ML-r2SCAN+rVV10 with HSE06 band edges gives the ZrOS (110)/SrHBr (001) interface a valence offset (film less substrate) of 0.06 eV.

ML-r2SCAN+rVV10 with HSE06 band edges predicts that the cubic ZrO<sub>2</sub> (111)/hexagonal CdS (10-10) interface has a valence offset (film less substrate) of -1.62 eV.

ML-r2SCAN+rVV10 with HSE06 band edges predicts that the cubic LaAlO<sub>3</sub> (110)/CoF<sub>2</sub> (100) interface has a valence offset (film less substrate) of -0.08 eV.

ML-r2SCAN+rVV10 with HSE06 band edges predicts that the MgAl<sub>2</sub>O<sub>4</sub> (100)/CaAgAs (10-10) interface has a valence offset (film less substrate) of -4.74 eV.

ML-r2SCAN+rVV10 with HSE06 band edges predicts that P42/m PdS(001) on Fm-3m Cs2ZrCl6(100) has a valence offset (film less substrate) of 2.04 eV.

ML-r2SCAN+rVV10 with HSE06 band edges predicts that the Y<sub>3</sub>GaO<sub>6</sub> (110)/MgO (100) interface has a valence offset (film less substrate) of -0.11 eV.

ML-r2SCAN+rVV10 with HSE06 band edges gives the hexagonal ZnS (10-10) [4H polytype]/InGaAs<sub>2</sub> (100) [zincblende (110)] interface a valence offset (film less substrate) of -1.44 eV.

ML-r2SCAN+rVV10 with HSE06 band edges predicts that the Ho<sub>2</sub>O<sub>2</sub>Se (0001)/CaSc<sub>2</sub>O<sub>4</sub> (100) interface, lattice match 2 (remark: 4f levels left out) has a valence offset (film less substrate) of 1.80 eV.